Crystal	Space group	Theory	Remark	Top optical phonon [cm-1]
RbKPuCl6	Pm	ML-r2SCAN+rVV10	without LO-TO splitting	296